Output of a DFT surrogate for known or invented materials (not calculations):

[ML-r2SCAN meta-GGA] Sc2SiNi15P9 (space group P1), neutral Ni vacancy, Ni-rich: energy of formation = 0.45 eV
[ML-r2SCAN meta-GGA] CaBeGe2O6 (space group C2/c, monoclinic), neutral O vacancy, O-rich conditions: energy of formation = 3.54 eV
[ML-r²SCAN+rVV10] Cu(001) on ZrSi(210) (remark: this method failed a lab check): work of separation W_sep = 2.99 J/m²
[ML-r²SCAN+rVV10 with HSE06 band edges] monolayer PbI2 on TiN(110) (remark: this method failed a lab check): n-type barrier height = 0.61 eV
[ML-r²SCAN+rVV10] non-crystalline Se0.41Te0.32Ge0.15As0.12 (remark: a learned potential made the glass): mass per unit volume = 4.77 g/cm³
[ML-r2SCAN meta-GGA] Gd3Ta3Sn4Pt2O24 (space group C2/c): me* = 2.61 m0
[ML-r2SCAN meta-GGA] WAlN (space group Cmcm, orthorhombic) (remark: without LO-TO splitting): maximum zone-center phonon frequency (no LO-TO splitting) = 712 1/cm
[ML-r²SCAN+rVV10 with HSE06 band edges] monolayer BiOBr on graphite (remark: this method failed a lab check): n-type barrier height = -0.17 eV
[ML-r2SCAN meta-GGA] non-crystalline Si0.52Se0.3Te0.18 (remark: a learned potential made the glass): static relative permittivity εr = 9.3
[ML-r²SCANh] Zr3GeO8 (space group I-42m, tetragonal): electronic contribution to the dielectric constant = 4.55
[ML-r²SCAN+rVV10 with HSE06 band edges] NaInS2(10-11)/cubic CdS(100): valence band step from CdS to NaInS2 = -0.41 eV
[an ML model of a dielectric-dependent hybrid + SOC] KNb0.75Sb0.25O3/AgNbO3 on SrTiO3(001) (remark: this method failed a lab check): valence band step from AgNbO3 to KNb0.75Sb0.25O3 = -1.14 eV
[ML-r2SCAN meta-GGA] TiCo9Si4 (space group I4/mcm): compression modulus = 217 GPa
[ML-r²SCAN+rVV10 with HSE06 band edges] CuTe(001)/HfS2(0001) interface (remark: this method failed a lab check): n-type barrier height = 0.30 eV
[ML-r2SCAN meta-GGA] Ti2CuAu5 (space group P4/mmm, tetragonal): estimated band gap = 0.00 eV
[ML-r²SCAN+rVV10 with HSE06 band edges] tetragonal YSi2(001)/Mg3Sb2(10-11) interface (remark: this method failed a lab check): n-type barrier height = 0.46 eV